ML estimates for materials that may not exist (not calculations)

With ML-r²SCAN, we obtain for TiBe5N4F2 (Amm2) an energy spacing of the two uppermost valence bands of 0.737 eV.

Calculations on MgRu2O5 (C2/c) with ML-r²SCAN yield a maximum local magnetic moment of 0.90 μB.

Calculations on amorphous Sn59N41 at 2.385 g/cm³ with ML-r²SCAN with HSE06's shift (remark: a learned potential made the glass; this method failed a lab check) yield a n(633 nm) of 3.03.

With ML-r²SCAN+rVV10, we obtain for a film of silver(001) on Sn-ended calcium stannate (010) (remark: this method failed a lab check) a contact angle of 91 degrees.

With ML-r²SCAN+rVV10, we obtain for KCa(CO3)F (potassium calcium fluorocarbonate) (P-6m2) a m*_DOS,h of 3.23 mₑ.

Calculations on CaTeSe4 (C2/m) (at 300 K) with ML-r²SCAN+rVV10 yield a coherences' conductivity κC as a percentage of total lattice thermal conductivity of 5.0.

With ML-r²SCAN+rVV10, we obtain for C14H14MnN10 (P21/c) an estimated smallest direct band-gap energy Eg,dir of 1.34 eV.

Calculations on Ir2NbRaGe2 (Pmn2_1) with ML-r²SCAN (remark: probably metallic, and in good metals electrons carry most of the heat) yield a glass limit of κ_lat of 0.539 W/m-K.

Calculations on fcc copper(111) on a hexagonal lithium peroxide (0001) substrate with ML-r²SCAN+rVV10 with HSE06 band edges (remark: this method failed a lab check) yield a p-type Schottky barrier of 0.98 eV.

With ML-r²SCAN+rVV10, we obtain for C7H15NaO7Te (P2_1) an estimated energy gap including spin-orbit interaction of 3.70 eV.

Calculations on a neutral vacancy on the vanadium sublattice in VCu3 (Pmmn) (V-rich chemical potentials) with ML-r²SCAN yield a ΔM_net of 2.27 μB.

With ML-r²SCAN, we obtain for YScFe4Al2 (P-6m2) an interband part of Im ε(ω) at a photon energy of 5 eV of 6.86.